Learned estimates of DFT results for materials that may not exist

Q: What does ML-r²SCAN give for TiSi2/CdSe(0001)?
A: The areal energy density of the interface is 0.47 J m⁻².

Task: estimate the ML-r²SCAN result for Re/O-terminated diamond(111).
Answer: areal energy density of the interface -2.29 J m⁻²

Q: What does ML-r²SCAN give for W5Si3/Si(001), with Bi segregation?
A: The areal energy density of the interface is 1.62 J m⁻².

Q: What does ML-r²SCAN give for WSi2/AlGaAs2(001)?
A: The areal energy density of the interface is 2.10 J m⁻².

Task: estimate the ML-r²SCAN result for MoRh3 on ZnSe(110).
Answer: areal energy density of the interface 1.38 J m⁻²

Task: estimate the ML-r²SCAN result for Mo2N/AlN(10-10).
Answer: areal energy density of the interface 2.20 J m⁻²

Task: estimate the ML-r²SCAN result for Pd3Sn/InP(001).
Answer: areal energy density of the interface 0.43 J m⁻²

Task: estimate the ML-r²SCAN result for Mg2La/BeTe(001).
Answer: areal energy density of the interface -1.02 J m⁻²

Task: estimate the ML-r²SCAN result for YPb2/Si(001), with Au segregation.
Answer: areal energy density of the interface 0.32 J m⁻²

Task: estimate the ML-r²SCAN result for NiAs on Ge(001).
Answer: areal energy density of the interface 0.84 J m⁻²

Task: estimate the ML-r²SCAN result for Ti2Pd3/BeTe(110).
Answer: areal energy density of the interface 0.54 J m⁻²

Task: estimate the ML-r²SCAN result for NiSi2/β-Ga2O3(001).
Answer: areal energy density of the interface 0.82 J m⁻²

Task: estimate the ML-r²SCAN result for Tb/AlGaN2(10-10).
Answer: areal energy density of the interface -2.12 J m⁻²

Task: estimate the ML-r²SCAN result for Pd2As/Si(001), with La segregation.
Answer: areal energy density of the interface -0.42 J m⁻²

Task: estimate the ML-r²SCAN result for V3Ir/Si(001).
Answer: areal energy density of the interface 0.93 J m⁻²

Q: What does ML-r²SCAN give for MgEr on Si(110), with segregated H?
A: The areal energy density of the interface is -0.68 J m⁻².

Q: What does ML-r²SCAN give for Pt5Ga3/Si(110)?
A: The areal energy density of the interface is -0.43 J m⁻².

Task: estimate the ML-r²SCAN result for NbSi2/ZnSe(001).
Answer: areal energy density of the interface 1.45 J m⁻²

Q: What does ML-r²SCAN give for Pt3Sn/c-BN(110)?
A: The areal energy density of the interface is 3.75 J m⁻².

Q: What does ML-r²SCAN give for Hf5Sn3/CdS(10-10)?
A: The areal energy density of the interface is -0.48 J m⁻².

Q: What does ML-r²SCAN give for Lu5Si3/GaN(000-1)?
A: The areal energy density of the interface is -0.23 J m⁻².

Task: estimate the ML-r²SCAN result for MoPt2Si3/c-BN(110).
Answer: areal energy density of the interface 3.50 J m⁻²

Task: estimate the ML-r²SCAN result for Sc5Si3/InAlP2(001).
Answer: areal energy density of the interface -0.62 J m⁻²

Task: estimate the ML-r²SCAN result for SrVO3/ZnO(10-10).
Answer: areal energy density of the interface 0.38 J m⁻²